Estimates, from a fitted model

Columns: ML-estimated static dielectric constant ε_s; ML-estimated volume per atom [Å³]
EuH5C4SF2O7 | 5.1, 11.30
PdNd2SrSe2O9 | 11, 15.53
Zn0.05Mg2.95As2 | 14, 22.9
NbTiYO6 | 25, 11.96
Li3Ge2Nd3O10 | 15, 11.94
Cs2V4BaO12 | 11, 18.61
ZnTl3Li2C4O10 | 12, 13.75
PbCaO3 | 18, 13.69